Calculated results with some random noise added

{"compound": "monoclinic hafnium dioxide", "space_group": "P21/c", "system": "W–Lu defect pair (W_{Hf}–Lu_{Hf})", "method": "approximate HSE06", "(0/+) donor level above the valence band [eV]": 2.73}
{"compound": "monoclinic hafnium zirconate", "space_group": "Pc", "system": "Si–Ga defect pair (Si_{Hf}–Ga_{Hf}), long-range-ordered alloy", "method": "approximate HSE06", "remark": "the host may rearrange around Ga_Hf–Si_Hf(+1); the host may rearrange around Ga_Hf–Si_Hf(+2)", "(+/2+) double donor level above the valence band [eV]": 0.66}
{"compound": "sapphire (aluminium oxide)", "system": "C–C defect pair (C_{Al}–C_{Al})", "method": "approximate HSE06", "remark": "C_Al–C_Al(-4) may not be converged", "(4−/2−) transition level above the valence band [eV]": 6.02}
{"compound": "4H-SiC", "space_group": "P63mc", "system": "Cl on C's site next to P on Si's site", "method": "approximate HSE06", "(0/+) donor level above the valence band [eV]": 2.5}